Vanadium replacing hafnium in ordered Hf0.75Ti0.25O2 (space group I-42m) was studied in ML-DD-RSH-CAM (remark: further charges may be stable), where its charge-state transition level (+/0) referenced to the VBM equals 2.22 eV.
Within an ML model of a learned potential, amorphous As54Sr46 oxynitride with 17% N is found to have a mass density ρm of 4.26 g/cc.
a film of Pd5In3 on Ge(111) was studied in ML-r2SCAN with HSE06 band edges (remark: this method failed a lab check), where its Schottky barrier Φn equals 0.65 eV.
a film of Ta5B6 on ZnO(000-1) was studied in ML-r2SCAN with HSE06 band edges (remark: this method failed a lab check), where its Schottky barrier Φn equals 0.07 eV.
Within ML-r2SCAN+rVV10, the (010) face of Ba4GaBr3 (barium gallium bromide) (space group P2/c) is found to have a WF of 2.03 eV.
Within ML-DFT-r2SCAN, the Al-In-Ni-Au compound Al7InNi7Au3 (space group P63mc) is found to have a formation energy per atom of -0.47 eV/atom.
CsCaIn2Ga5Te12(110) surface (space group I4/m) was studied in ML-r2SCAN+rVV10, where its specific surface energy equals 0.37 J/m².
Within ML-DFT-r2SCAN, Mo8P5 on AlN(0001) is found to have an interfacial energy per unit area (γ_int) of 2.31 J/m².
The (001) surface of CaP8 (space group P-1) was studied in ML-DFT-r2SCAN, where its specific surface energy equals 0.62 J/m².
Within ML-DFT-r2SCAN, Sc2Zn3Ga4Sn3N12(001) surface (space group P21) is found to have a specific surface energy of 1.54 J/m².
Within ML-DFT-r2SCAN, Ac2Te6As8Se3S2 (space group Pmn21) is found to have a predicted E_gap of 0.70 eV.
The (211) face of Pu-Pd compound PuPd8 (space group I4/mmm) was studied in ML-DFT-r2SCAN, where its WF equals 4.36 eV.
Within ML-r2SCAN+rVV10 with HSE06 band edges, the PbI2(0001)/BaS3(001) interface is found to have a valence band lineup (PbI2 measured from BaS3) of -0.06 eV.
Within ML-DFT-r2SCAN, Cs2K9Po2H7 (space group Pm-3m) is found to have a clamped-ion permittivity ε∞ computed with the r2SCAN functional of 3.35.
Al31BSb16As16(210) surface (space group C2) was studied in ML-DFT-r2SCAN, where its specific surface energy equals 0.76 J/m².
Within ML-r2SCAN+rVV10, a LaMg2(110)/InP(110) stack (remark: this method failed a lab check) is found to have a work of interfacial separation of 2.06 J/m².
Within an ML model of a learned potential, glassy La2O3-SrO-SiO2-Ta2O5 (molar ratio 32.9:42.5:20.5:4.1) is found to have a mass density ρm of 5.31 g/cc.
Y10Mg3Sc5In6Ir12 (space group R-3m) was studied in ML-DFT-r2SCAN, where its free-carrier plasma frequency equals 2.26 eV.
Within ML-DFT-HSE06, the (010) surface of Cs2PtCl3F (space group Amm2) (from the bulk band edges) is found to have an IP of 5.28 eV.
Within ML-DFT-r2SCAN, Li3BiS3 (lithium bismuth sulfide) (space group R-3) (temperature: 300) is found to have an average lattice thermal conductivity κL at 300 K without isotope scattering (Boltzmann transport equation, r2SCAN) of 1.68 W/m·K.
Cs3RuBr5O (space group R-3c) was studied in ML-DFT-HSE06, where its predicted E_gap equals 2.13 eV.
tau-V2Co21B6 was studied in ML-DFT-r2SCAN, where its modulus of rigidity equals 112 GPa.
ordered MgS0.5Se0.5 (space group I-42d) was studied in ML-DFT-HSE06, where its formation energy per atom equals -1.48 eV/atom.
Within ML-DFT-r2SCAN, a film of Ta2Co on AlSb(110) is found to have an interfacial energy per unit area (γ_int) of 0.90 J/m².